Approximate values: calculated results with some random noise added.

According to approximate r2SCAN (Ansatz, relaxing), the segregation energy per point defect for a Σ13(134) grain boundary in Mo with a vacancy at the loose site equals about -3.18 eV.
If approximate r2SCAN (Ansatz, on a learned potential's structure, mesh ang: 32) is used for a Σ11(113) grain boundary in Cu with S for its roomy atom, in a 2-fold cell, the resulting segregation energy per point defect is -0.3 eV.
The approximate r2SCAN meta-GGA prediction for the segregation energy per point defect of a Σ3(112) grain boundary in Mo with O in hole 1, in a 2-fold cell is about -1.26 eV.
The table lists the approximate LDA (Quantum ESPRESSO, on a learned potential's structure) segregation energy per point defect for a Σ19(331) grain boundary in Cu with S in hole 1 and S in hole 2, in a 2-fold cell as about -0.49 eV.
For a Σ3(111) twin boundary in copper with oxygen replacing the host atom at the small-volume site in a 7-fold supercell, the approximate r2SCAN (Ansatz, on a learned potential's structure, coarse mesh) segregation energy per point defect is 0.04 eV.
According to approximate r2SCAN (VASP, on a learned potential's structure, cutoff ev: 450, mesh ang: 32), the segregation energy per point defect for the Ir Σ5(210) GB with interstitial P (site 1) and interstitial B (site 2) in a 2× supercell equals -1.74 eV.
Evaluating the segregation energy per point defect for a Σ19(331) CSL boundary in Rh with S solute in interstitial void 1 with approximate r2SCAN (Ansatz, on a learned potential's structure, mesh ang: 45) gives about -1.59 eV.
For the segregation energy per point defect for Rh Σ11(113) with B_Rh at the tight GB site, the approximate r2SCAN (Ansatz, on a learned potential's structure, grain ang: 16, mesh ang: 48, relaxed ang: 11) value is about -0.40 eV.
